ML-r2SCAN+rVV10 with HSE06 band edges predicts that I-42m Cu2CdSiTe4(110) on P63mc ZnO(0001)A has a valence band step from the substrate to the film of 1.8 eV.
ML-r2SCAN+rVV10 with HSE06 band edges predicts that tetragonal BaMoO4(001) covered by orthorhombic RuAs2(101) has a valence band step from the substrate to the film of 3.9 eV.
ML-r2SCAN+rVV10 with HSE06 band edges predicts that tetragonal MgF2(100) covered by cubic ZnFe2O4(100) has a valence band step from the substrate to the film of 3.7 eV.
ML-r2SCAN+rVV10 with HSE06 band edges gives hexagonal BN(0001) covered by cubic MgTe2(110) a valence band step from the substrate to the film of 1.5 eV.
ML-r2SCAN+rVV10 with HSE06 band edges gives rhombohedral Bi2GeTe4(0001) covered by cubic SiC2N4(110) a valence band step from the substrate to the film of -2.3 eV.
ML-r2SCAN+rVV10 with HSE06 band edges gives R-3m KLaO2(10-14) on R-3m BaTiF6(11-20) a valence band step from the substrate to the film of 4.7 eV.
ML-r2SCAN+rVV10 with HSE06 band edges gives orthorhombic Ba2ZnAs2(010) covered by monoclinic MgWO4(010), coincidence cell 2 a valence band step from the substrate to the film of -4.1 eV.
ML-r2SCAN+rVV10 with HSE06 band edges gives cubic SrTiO3(110) covered by antifluorite Na2Te(111) a valence band step from the substrate to the film of 2.3 eV.